Surrogate-model predictions

ML-r²SCAN+rVV10 predicts that scheelite-type SrZnF4 (112) with a perovskite GdScO3 (100) overlayer has a work of separation of 1.6 J/m².
ML-r²SCAN+rVV10 predicts that orthorhombic PtSi (100) with a cubic V3Sb (111) overlayer has a work of separation of 4.3 J/m².
ML-r²SCAN+rVV10 predicts that monoclinic Pt6Si5 (001) with a pyrochlore Bi2Ru2O7 (111) overlayer has a work of separation of 3 J/m².
ML-r²SCAN+rVV10 gives Fd-3m YIr2(100) on Pm-3n Nb3Te(100) a work of separation of 5 J/m².
ML-r²SCAN+rVV10 predicts that hexagonal Pt2Si3 (0001) with a L21 Co2FeGa (100) overlayer has a work of separation of 3.5 J/m².
ML-r²SCAN+rVV10 predicts that cubic CuBr (110) with a half-Heusler VFeSb (110) overlayer has a work of separation of 1.4 J/m².
ML-r²SCAN+rVV10 gives rock-salt TbAs (100) with a tetragonal TiAl (001) overlayer a work of separation of 3 J/m².
ML-r²SCAN+rVV10 predicts that cubic FeCo (110) with a cubic CoGa (110) overlayer has a work of separation of 4.5 J/m².
ML-r²SCAN+rVV10 gives monoclinic BiVO4 (11-1) with a rhombohedral Ba2BiSbO6 (0001) overlayer a work of separation of 0.9 J/m².
ML-r²SCAN+rVV10 gives fcc Au (111) with an α-Ti2Se (010) overlayer a work of separation of 2.6 J/m².
ML-r²SCAN+rVV10 predicts that tetragonal Sn (110) with a tetragonal Ti5Si4 (100) overlayer has a work of separation of 2.3 J/m².
ML-r²SCAN+rVV10 predicts that hexagonal Zr3Al3C5 (0001) with a MAX-phase Ti2GaN (10-10) overlayer has a work of separation of 1.6 J/m².